Surrogate-model predictions

{"formula": "α-quartz silica", "sg": "P3221, trigonal", "case": "nitrogen at the oxygen position adjacent to a silicon-on-oxygen antisite defect", "xc": "ML-predicted HSE06 hybrid DFT", "remark": "shallow levels aren't counted", "transition level above valence band (+3/+2) [eV]": 0.73}
{"formula": "tetragonal tin monoxide", "sg": "P4/nmm, tetragonal", "case": "iron hopping between interstitial positions, +3 charge state", "xc": "ML-r2SCAN meta-GGA", "migration barrier [eV]": 0.67}
{"formula": "alpha-alumina", "case": "barium at the aluminum position adjacent to interstitial nitrogen", "xc": "estimated HSE06 hybrid DFT", "remark": "shallow levels aren't counted", "transition level above valence band (+3/+2) [eV]": 0.28}
{"formula": "bixbyite indium oxide", "sg": "Ia-3, cubic", "case": "molybdenum at the indium position adjacent to interstitial hydrogen", "xc": "surrogate HSE06 hybrid DFT", "binding energy (positive if they attract) (Mo_In(+1) + H_i(+1) + e⁻ → Mo_In–H_i(+1)) [eV]": -0.28}
{"formula": "zinc-blende cadmium telluride", "sg": "F-43m, cubic", "case": "cobalt hopping between interstitial positions, +2 charge state", "xc": "estimated HSE06 hybrid DFT", "migration barrier [eV]": 0.64}
{"formula": "diamond cubic Si", "sg": "Fd-3m", "case": "Ag on Si's site next to interstitial Na", "xc": "surrogate HSE06 hybrid DFT", "binding energy (positive if they attract) (Ag_Si(-2) + Na_i(+1) → Ag_Si–Na_i(-1)) [eV]": 1.13}
{"formula": "CuAu-I ordered InGaAs2", "sg": "P-4m2", "case": "Al on Ga's site next to Li on Ga's site, an ordered alloy", "xc": "ML-HSE06 hybrid DFT", "binding energy (positive if they attract) (Fermi level at mid-gap) [eV]": -0.05}
{"formula": "m-hafnium oxide", "case": "beryllium at the hafnium position adjacent to lithium at the hafnium position", "xc": "surrogate HSE06 hybrid DFT", "binding energy (positive if they attract) (Be_Hf(0) + Li_Hf(0) → Be_Hf–Li_Hf(0)) [eV]": 1.58}
{"formula": "monoclinic gallium oxide", "case": "tin at the gallium position adjacent to tantalum at the gallium position", "xc": "ML-HSE06 hybrid DFT", "binding energy (positive if they attract) (between neutral defects) [eV]": 0.04}
{"formula": "bulk 2H-molybdenum disulfide", "sg": "P63/mmc, hexagonal", "case": "chlorine hopping between interstitial positions, -1 charge state", "xc": "ML-predicted r2SCAN meta-GGA", "migration barrier [eV]": 0.93}
{"formula": "ordered Hf0.5Zr0.5O2", "sg": "Pc, monoclinic", "case": "sodium at the zirconium position adjacent to a zirconium-on-oxygen antisite defect, alloy in an ordered configuration", "xc": "surrogate HSE06 hybrid DFT", "binding energy (positive if they attract) (between neutral defects) [eV]": 8.97}
{"formula": "4H-silicon carbide", "sg": "P63mc, hexagonal", "case": "beryllium at the carbon position adjacent to vanadium at the carbon position", "xc": "estimated HSE06 hybrid DFT", "binding energy (positive if they attract) (Fermi level at the valence band's top) [eV]": 0.93}
{"formula": "diamond-cubic germanium", "sg": "Fd-3m, cubic", "case": "diffusion of the Sb_{Ge}-v_{Ge} complex, -2 charge state", "xc": "ML-estimated r2SCAN meta-GGA", "migration barrier [eV]": 0.94}
{"formula": "hcp ruthenium", "sg": "P63/mmc, hexagonal", "case": "diffusion of the Cu_{Ru}-v_{Ru} complex", "xc": "ML-r2SCAN meta-GGA", "migration barrier [eV]": 2.07}
{"formula": "monoclinic zirconia", "sg": "P21/c, monoclinic", "case": "iron at the zirconium position adjacent to strontium at the zirconium position", "xc": "ML-estimated HSE06 hybrid DFT", "remark": "shallow levels aren't counted", "transition level above valence band (-2/-3) [eV]": 1.93}
{"formula": "wurtzite ZnO", "sg": "P63mc", "case": "C on Zn's site next to interstitial Zn", "xc": "estimated HSE06 hybrid DFT", "remark": "shallow levels aren't counted", "transition level above valence band (+4/+2) [eV]": 0.88}
{"formula": "anatase titanium dioxide", "case": "zinc at the titanium position adjacent to a missing oxygen atom", "xc": "ML-HSE06 hybrid DFT", "binding energy (positive if they attract) (Zn_Ti(0) + v_O(+2) → Zn_Ti–v_O(+2)) [eV]": 0.56}
{"formula": "rutile tin dioxide", "sg": "P42/mnm, tetragonal", "case": "bromine hopping between interstitial positions, +3 charge state", "xc": "ML-r2SCAN meta-GGA", "migration barrier [eV]": 1.14}
{"formula": "diamond (carbon)", "case": "substitutional aluminum adjacent to substitutional indium", "xc": "surrogate HSE06 hybrid DFT", "remark": "shallow levels aren't counted", "transition level above valence band (+1/0) [eV]": 0.79}
{"formula": "zinc-blende gallium arsenide", "sg": "F-43m, cubic", "case": "tantalum hopping between interstitial positions, +4 charge state", "xc": "surrogate HSE06 hybrid DFT", "migration barrier [eV]": 1.92}
{"formula": "orthorhombic disilicon dinitride oxide", "sg": "Cmc21, orthorhombic", "case": "diffusion of the S_{N}-v_{N} complex, neutral", "xc": "surrogate r2SCAN meta-GGA", "migration barrier [eV]": 4.77}
{"formula": "rock-salt zirconium nitride", "sg": "Fm-3m, cubic", "case": "diffusion of the Cd_{N}-v_{N} complex", "xc": "estimated r2SCAN meta-GGA", "migration barrier [eV]": 4.09}
{"formula": "wurtzite GaN", "sg": "P63mc", "case": "Al on Ga's site next to P on Ga's site", "xc": "ML-predicted HSE06 hybrid DFT", "remark": "shallow levels aren't counted", "transition level above valence band (+2/0) [eV]": 2.95}
{"formula": "hexagonal boron nitride", "case": "fluorine at the nitrogen position adjacent to silicon at the boron position", "xc": "ML-HSE06 hybrid DFT", "remark": "shallow levels aren't counted", "transition level above valence band (+3/+1) [eV]": 0.61}